MgSn2Cu2 (space group P4/mbm, No. 127) / ML-r2SCAN / ħω_p (max): 6.66 eV